At the ML-r2SCAN+rVV10 level, amorphous silicon aluminum boron magnesium oxynitride (Al/(Si+Al+B+Mg) = 0.24, B/(Si+Al+B+Mg) = 0.17, Mg/(Si+Al+B+Mg) = 0.12, N/(N+O) = 0.34) (remark: a learned potential made the glass) shows a density of 2.70 g/cm³. According to ML-r2SCAN+rVV10 with HSE06 band edges, a PbFCl-type NdSF(001)/tetragonal CuGaSe2(110) stack (remark: 4f levels left out) has a valence offset (film less substrate) of -1.67 eV. At the ML-r2SCAN and r2SCAN+rVV10 level, Zn7BeTeSe7 (R3m) shows an electronic permittivity of 6.43. According to ML-r2SCAN+rVV10, MgCdTeSe (R3m) (remark: without LO-TO splitting) has a highest zone-center phonon frequency of 261 cm-1. At the ML-r2SCAN on a learned potential's paths level, tellurium vacancy hopping in NaBiTe2 (Fd-3m) (ion charge: 2, path: the easiest) shows a migration barrier of 1.14 eV. At the ML-r2SCAN on a learned potential's paths level, selenium vacancy hopping in ScSiSe (P4/nmm) (path: the easiest) shows a migration barrier of 1.24 eV. At the ML-hybrid DFT (HSE06) level, Ra2P2S6 (P-1) shows an estimated band gap of 3.82 eV. According to ML-DFT (r2SCAN), MnFe2SnC (P-3m1) has a plasma frequency of 2.47 eV. At the ML-r2SCAN+rVV10 with HSE06 band edges level, the Al(100)–MoSi2N4 monolayer interface (remark: this method failed a lab check) shows an electron barrier of 0.65 eV. At the ML-DFT (r2SCAN) level, a dilute Ba solute in α-chromium metal shows a heat of solution from its element of 6.54 eV. At the ML-DFT (r2SCAN) level, crystalline MoN on amorphous HfO2 (remark: a learned potential made the glass; this method failed a lab check) shows an effective work function of 4.12 eV. At the ML-r2SCAN with HSE06 band edges level, a barium dopant on a gold site in AuZn2InS4 (I-42m) (under the most favorable growth conditions for the defect) (remark: further charges may be stable) shows a formation energy with Fermi level in mid gap of 1.96 eV. According to ML-r2SCAN+U, the (110) surface of BaVSi2O6 (I4/m) has an ionization energy of 3.40 eV. According to ML-r2SCAN+rVV10, bilayer Nb2NiSe6 (remark: this method failed a lab check) has a work of separation of 0.347 J/m². According to ML-hybrid DFT (HSE06), an arsenic monovacancy in Ca2AuAs (Fm-3m) (remark: further charges may be stable) has a transition level above valence band (0/-1) of 0.37 eV. According to ML-DFT (r2SCAN), CdZnP4 (Pc) has a static dielectric constant of 10.4. According to ML-r2SCAN+rVV10, cubic SrCl2(111)/tetragonal Ba4Sb2O(001) (remark: this method failed a lab check) has a work of separation of 0.33 J/m². According to ML-DFT (r2SCAN), a lanthanum dopant on a nitrogen site in gallium(III) nitride (P63mc) (remark: further charges may be stable) has a transition level above valence band (+1/0) of 2.21 eV. At the ML-r2SCAN+rVV10 level, bilayer Pt2TlS3 (remark: this method failed a lab check) shows a work of separation of 0.486 J/m². According to ML-r2SCAN+rVV10, MgZnSi2 (C2/m) has an estimated band gap of 0.00 eV. According to ML-DFT (r2SCAN), MnCo6Ni (Fm-3m) has a bulk modulus of 187 GPa. According to ML-DFT (r2SCAN), the (100) surface of Y2GdN3 (Pnma) has a surface energy of 1.05 J/m2. According to ML-hybrid DFT (HSE06), Gd2Ru2O7 (Fd-3m) has an estimated band gap of 1.49 eV. According to ML-r2SCAN+U, Sr3BiMnO6 (P21/c) (remark: without LO-TO splitting) has a highest zone-center phonon frequency of 605 cm-1.